Surrogate-model predictions for materials that may not exist

formula  symmetry  theory  predicted band gap [eV]
Cs3NaPu2Cl9  C2/m  ML-HSE06  0.00
PbMn2ZrO8  Cmmm  ML-HSE06  1.99
ScPd3O6  Cmmm  ML-HSE06  0.05
LaP3  C2/m  ML-GW (G0W0 from r2SCAN)  0.64
W6MoSe6S8  R3  ML-HSE06+D3  1.38
UCs2Te2S6  C2/m  ML-HSE06  2.08
KBiHf2O6  Pmn21  ML-HSE06  4.52
La5CaF17  P1  ML-HSE06  9.08
CoMnSb  Fm-3m  ML-HSE06  0.00
As16OSe15  Fmm2  ML-HSE06  1.48
Cd2TeS  I-42d  ML-HSE06  1.66
HgSr2I4  R-3m  ML-G0W0 with spin-orbit coupling  4.99
AgSe  Pbca  ML-HSE06  0.89
Ta2PdO6  Immm  ML-HSE06+D3  2.06
Y3La4CaSe8  R-3m  ML-HSE06  0.00
Ba2CoO6H6  P2_1/c  ML-HSE06  4.72